Predictions of a model fitted to DFT for materials that may not exist (not first-principles results).

Pm-3m FeRh(100) on P3121 Te(10-10), fit 2
functional: ML-r2SCAN+rVV10 with HSE06 band edges
remark: this method failed a lab check
n-type SBH: 0.30 eV

Ta (110)/Bi$_4$Si$_3$O$_{12}$ (110) interface
functional: ML-r2SCAN+rVV10 with HSE06 band edges
remark: this method failed a lab check
n-type SBH: 2.04 eV

Ag (110)/ZnGeP$_2$ (101) interface
functional: ML-r2SCAN+rVV10 with HSE06 band edges
remark: this method failed a lab check
n-type SBH: 1.19 eV

VN (100)/SrZnO$_2$ (001) interface
functional: ML-r2SCAN+rVV10 with HSE06 band edges
remark: this method failed a lab check
n-type SBH: 0.50 eV

Ta$_2$Se$_3$ (10$\bar{1}$)/hexagonal MoS$_2$ (0001) interface
functional: ML-r2SCAN+rVV10 with HSE06 band edges
remark: this method failed a lab check
n-type SBH: 0.55 eV

Nb$_3$Te (110)/Dy$_2$O$_3$ (110) interface
functional: ML-r2SCAN+rVV10 with HSE06 band edges
remark: this method failed a lab check; 4f levels left out
n-type SBH: 1.16 eV

P63/mmc AuSn(10-10) on Pa-3 RuTe2(110), fit 3
functional: ML-r2SCAN+rVV10 with HSE06 band edges
remark: this method failed a lab check
n-type SBH: -0.27 eV

ScGe$_2$ (010)/GaSb (100) interface
functional: ML-r2SCAN+rVV10 with HSE06 band edges
remark: this method failed a lab check
n-type SBH: 0.57 eV

FeRh (110)/ZnF$_2$ (110) interface
functional: ML-r2SCAN+rVV10 with HSE06 band edges
remark: this method failed a lab check
n-type SBH: 1.70 eV

SiTe$_2$ (0001)/Ca$_2$AsI (10$\bar{1}$4) interface, coincidence cell 3
functional: ML-r2SCAN+rVV10 with HSE06 band edges
remark: this method failed a lab check
n-type SBH: 1.88 eV

IrGe (001)/InF$_3$ (10$\bar{1}$4) interface, coincidence cell 2
functional: ML-r2SCAN+rVV10 with HSE06 band edges
remark: this method failed a lab check
n-type SBH: 1.44 eV

Fm-3m ScAs(100) on I-42d CdGeAs2(101)
functional: ML-r2SCAN+rVV10 with HSE06 band edges
remark: this method failed a lab check
n-type SBH: 0.21 eV

Cmcm CaAg(001) on Pbca PdSe2(001)
functional: ML-r2SCAN+rVV10 with HSE06 band edges
remark: this method failed a lab check
n-type SBH: 0.29 eV

TaAs$_2$ (10$\bar{1}$)/GaSb (111)B interface, coincidence cell 4
functional: ML-r2SCAN+rVV10 with HSE06 band edges
remark: this method failed a lab check
n-type SBH: 0.74 eV

Co$_2$AlSi$_2$ (01$\bar{1}$1)/BaSrTi$_2$O$_6$ (110) [perovskite (100)] interface
functional: ML-r2SCAN+rVV10 with HSE06 band edges
remark: this method failed a lab check
n-type SBH: 0.17 eV

Ni$_3$Sn$_4$ (001)/Gd$_2$O$_3$ (110) interface
functional: ML-r2SCAN+rVV10 with HSE06 band edges
remark: this method failed a lab check; 4f levels left out
n-type SBH: 1.89 eV

Nb$_5$Te$_4$ (100)/BaO (100) interface
functional: ML-r2SCAN+rVV10 with HSE06 band edges
remark: this method failed a lab check
n-type SBH: 2.01 eV

I4/mcm Nb5Si3(110) on P-3m1 Ba5Nb4O15(0001)
functional: ML-r2SCAN+rVV10 with HSE06 band edges
remark: this method failed a lab check
n-type SBH: 0.29 eV

Pd$_7$Se$_4$ (010)/CaS (100) interface
functional: ML-r2SCAN+rVV10 with HSE06 band edges
remark: this method failed a lab check
n-type SBH: 1.64 eV

Pm-3m NiAl(110) on R-3m Ba3P2O8(0001)
functional: ML-r2SCAN+rVV10 with HSE06 band edges
remark: this method failed a lab check
n-type SBH: 4.75 eV

YSi (010)/Bi$_2$Se$_3$ (0001) interface
functional: ML-r2SCAN+rVV10 with HSE06 band edges
remark: this method failed a lab check
n-type SBH: -0.78 eV

CuAu$_3$ (100)/BaCu$_2$Se$_2$ (001) interface
functional: ML-r2SCAN+rVV10 with HSE06 band edges
remark: this method failed a lab check
n-type SBH: 1.19 eV

Fm-3m Co2FeSi(110) on R-3 CaSnF6(01-12)
functional: ML-r2SCAN+rVV10 with HSE06 band edges
remark: this method failed a lab check
n-type SBH: 1.38 eV

Cu (111)/LiCl (100) interface, coincidence cell 2
functional: ML-r2SCAN+rVV10 with HSE06 band edges
remark: this method failed a lab check
n-type SBH: 3.92 eV